# Learned estimates of DFT results for known or invented materials (not calculations)

Task: estimate the ML-r2SCAN and r2SCAN+rVV10 result for Sr3YInS6 (space group P23).
Answer: reflectance R (hν < E_g) 0.154

Q: What does ML-r2SCAN meta-GGA give for Ir2ZnGa (space group Fm-3m)?
A: The binding energy per atom relative to free atoms (SOC included) is 4.66 eV/atom.

Task: estimate the ML-r2SCAN meta-GGA result for Ga7B3 (space group Im-3).
Answer: real permittivity ε′ at 633 nm -23.1

Task: estimate the ML-r2SCAN meta-GGA result for AgCrTiS4 (space group Pmmn).
Answer: elastic stiffness constant C11 124 GPa

Q: What does ML-r2SCAN meta-GGA give for Ag3Sb (space group Pmmn)?
A: The Im ε_inter at ħω = 0.75 eV is 34.5.

Task: estimate the ML-r2SCAN+rVV10 with HSE06 band edges result for P4/mmm TiAl(101) on Pm-3m SrTiO3(100) (remark: this method failed a lab check).
Answer: p-type barrier height 3.18 eV

Task: estimate the ML-r2SCAN shifted to the HSE06 gap result for BaY(HfO4)2 (space group C2/m).
Answer: estimated onset energy in excess of the band gap E_g 0.147 eV

Task: estimate the ML-r2SCAN meta-GGA result for GaH2Sb3O10 (space group Cmc21).
Answer: effective hole mass for density of states calculations 7.3 m₀

Q: What does ML-r2SCAN meta-GGA give for Fe2Co7Ni (space group C2/m)?
A: The largest principal plasma frequency is 6.71 eV.

Q: What does ML-r2SCAN meta-GGA give for YbCo3P2 (space group Pmmn)?
A: The reflectance at a wavelength of 633 nm is 52.9 %.

Task: estimate the ML-r2SCAN meta-GGA result for YGa8CoIr6 (space group P2221).
Answer: R_min at the reflectivity dip 43.7 %

Task: estimate the ML-r2SCAN meta-GGA result for a neutral Sn vacancy defect in Sn2Si2O7 (space group P-1) (Sn-rich).
Answer: net magnetic moment change Δμ 0.89 Bohr magnetons